# A fitted model's guesses for materials that may not exist (not simulated directly)

At the ML-hybrid DFT (HSE06) level, Al vacancy in AlPO4 [P-4n2] (remark: further charges may be stable) shows a transition level above valence band (+1/0) of 1.25 eV.